K(110) on OsO2(110) (rutile structure) / ML-r2SCAN+rVV10 (remark: this method failed a lab check) / contact angle 0 degrees
Cr (110)/B-terminated MoB2 (0001) interface / ML-r2SCAN+rVV10 (remark: this method failed a lab check) / contact angle 63 degrees
Al (001)/TiN (110) interface / ML-r2SCAN+rVV10 (remark: this method failed a lab check) / contact angle 4 degrees
Cu (111)/MgF2 (110) interface / ML-r2SCAN+rVV10 (remark: this method failed a lab check) / contact angle 135 degrees